Estimates only: a machine-learned model predicted what each named method would give, and no value below is a calculation or measurement. Some random noise has been added.

The ML-estimated r2SCAN relaxed separation work for an interface holding 1.1e15 atoms/cm² of nitrogen between V(110) and NaF(001) (rock salt structure) (remark: not checked against measurements) is 0.51 J/m^2.
For a system consisting of a complex of F incorporated on the Si sublattice and Y incorporated on the Ge sublattice (F_Si–Y_Ge) in zinc-blende GeSi (ordered mixed crystal), the ML-estimated HSE06 pair binding energy (> 0 is attractive) for neutral pair from neutral constituents is about 4.02 eV.
ML-estimated r2SCAN+rVV10 work of separation (relaxed separated slabs minus the joined interface, per unit area, with the impurity on its preferred side) for the Bi(0001)-on-V-terminated VB2(0001) (aluminium diboride structure) interface carrying 2.14 ML of sulfur (remark: this method has passed no lab check, and failed one on pairs that react): about 0.5 J/m^2.
At the ML-estimated r2SCAN level, the work of separation after relaxation for the interface between W(110) and B-terminated ScB2(11-21) (aluminium diboride structure) containing 11.9 atoms/nm² of nitrogen (remark: not checked against measurements) is 3.1 J/m^2.
We report the ML-estimated r2SCAN interfacial segregation energy for the Al_Si substitutional defect at the Mo3Si (A15)/Si(111) interface (remark: an idealized interface) as -1.4 eV.
ML-estimated r2SCAN | a film of Sr(111) on Al-terminated Ti2AlC(0001) (211 MAX structure) with hydrogen at a coverage of 1 ML at the interface (remark: not checked against measurements) | relaxed work of separation | 1.23 J/m^2
With ML-estimated HSE06, the complex binding energy for neutral pair from neutral constituents (> 0 is attractive) for Bi on As's site next to interstitial O in CuAu-I ordered InGaAs2 (P-4m2, an ordered alloy) is about 0.0 eV.
Entry for Re on Ge's site next to Zr on Si's site in zinc-blende SiGe (F-43m, an ordered alloy): ML-estimated HSE06 association energy (neutral defects, > 0 is attractive) = about 1.40 eV.
The value we adopt for the ML-estimated r2SCAN best-site segregation energy (interface minus semiconductor interior) of LaCu2 on Si(111) with one iron atom in an interstitial position at the interface (remark: an idealized interface) is -2.2 eV.
The interfacial work of separation (both surfaces relaxed, impurity retained by the one that binds it more strongly) for Mo(110) deposited over an amount of nitrogen equivalent to 3/4 ML on LaAlO3(10-14) (rhombohedral perovskite structure) (remark: this method failed a lab check: a work of adhesion's change between two substrates), according to ML-estimated r2SCAN+rVV10, is about 1.7 J/m^2.
Checked the ML-estimated r2SCAN interfacial dopant segregation energy for gold at an interstitial site at the SiGe(001) face beneath a layer of AuAl2 (remark: an idealized interface) and got -2.84 eV.
At the ML-estimated HSE06 level, the interstitial detachment energy (cost of moving the added interstitial far from the cluster, all species neutral) for the sulfur interstitial added to a monovacancy with four N substituted in its first shell in diamond-cubic Ge (Fd-3m, #227) is 1.8 eV.
System: interstitial palladium at an interface site in the a-PrYO3/Ge(001) stack (remark: an idealized interface; a learned potential made the glass); functional: ML-estimated r2SCAN; best-site segregation energy (interface minus semiconductor interior): -0.8 eV.
